Estimates from a network trained on simulations for materials that may not exist (not simulated directly).

Crystal & Theory & Remark & ρ [g cm⁻³] \\
\hline
amorphous Sr-doped Nb$_{2}$O$_{5}$ (11 cation % Sr) & ML-r²SCAN+rVV10 & a learned potential made the glass & 4.30 \\
amorphous Si58Zn19Sb17B6 oxide & ML-r²SCAN+rVV10 & a learned potential made the glass & 3.29 \\
amorphous B/Zr-doped Ga$_{2}$O$_{3}$ (13 cation % B and 11 cation % Zr) & ML-r²SCAN+rVV10 & a learned potential made the glass & 4.89 \\
amorphous Nb37Ti37Ta26 oxide & ML-r²SCAN+rVV10 & a learned potential made the glass & 5.14 \\
amorphous Zr70Cr30 oxide & ML-r²SCAN+rVV10 & a learned potential made the glass & 5.20 \\
amorphous Te-Sc-Al-O (cation ratio Te:Sc:Al = 49:34:17) & ML-r²SCAN+rVV10 & a learned potential made the glass & 4.67 \\
amorphous Si-P-B-O (cation ratio Si:P:B = 65:22:13) & ML-r²SCAN+rVV10 & a learned potential made the glass & 2.25 \\
amorphous Al-Ge-O (cation ratio Al:Ge = 74:26) & ML-r²SCAN+rVV10 & a learned potential made the glass & 3.67 \\
amorphous Ni86Ti14 oxide & ML-r²SCAN+rVV10 & a learned potential made the glass & 5.42 \\
amorphous copper-tantalum-nitrogen (27 at.% Cu, 24 at.% Ta and 49 at.% N) & ML-r2SCAN meta-GGA & a learned potential made the glass & 8.84 \\
amorphous Al-Hf-La-O (cation ratio Al:Hf:La = 43:31:26) & ML-r²SCAN+rVV10 & a learned potential made the glass & 6.21 \\
amorphous Ge54Si19Se27 & ML-r²SCAN+rVV10 & a learned potential made the glass & 4.52 \\
amorphous Zn72In14Sn14 oxide & ML-r²SCAN+rVV10 & a learned potential made the glass & 6.04 \\
amorphous Ta-Al-Nb-O (cation ratio Ta:Al:Nb = 48:37:15) & ML-r²SCAN+rVV10 & a learned potential made the glass & 5.84 \\
amorphous Si-Sr-Ti-O (cation ratio Si:Sr:Ti = 72:17:11) & ML-r²SCAN+rVV10 & a learned potential made the glass & 2.83 \\
amorphous Hf$_{24.4}$La$_{13.1}$O$_{50.6}$N$_{11.9}$ & ML-r²SCAN+rVV10 & a learned potential made the glass & 8.31 \\